Approximate values from a learned model (not calculations).

## Tl(0001) in contact with BiOCl(001)
ML-r²SCAN+rVV10 results
remark: this method failed a lab check
work of separation: 0.32 J/m²

## La13In2 (C2/m)
ML-r²SCAN+rVV10, quasi-harmonic to first order results
average linear CTE at 300 K (r2SCAN): 12.1 ×10⁻⁶ K⁻¹

## ScCd on amorphous Al2O3 with 7 O/nm² between them
ML-DFT-r2SCAN results
remark: a learned potential made the glass
unrelaxed interfacial separation energy per unit area: 3.16 J/m²

## Ca3FeTe4O16 (No. 3)
ML-DFT-r2SCAN results
formation energy from the elements: -1.78 eV per atom